* Cu2HgSiTe2S2 [C2], Mg on Cu's site: ML-r2SCAN with HSE06 band edges (remark: further charges may be stable) transition level below conduction band (+1/0) 0.01 eV
* Rb2Te3 [Cmc21, No. 36], Te vacancy defect (VTe): ML-HSE (remark: further charges may be stable) transition level below conduction band (+1/0) 0.72 eV